Surrogate-model predictions

surrogate HSE06 run on 4H-SiC, Be on Si's site next to Cl on Si's site finished: complex binding energy for total charge -2 = 0.71 eV
ML-estimated HSE06 run on monoclinic HfO2, S_O-Na_i pair finished: pair binding energy (S_O(+6) + Na_i(+1) → S_O–Na_i(+7)) = -1.12 eV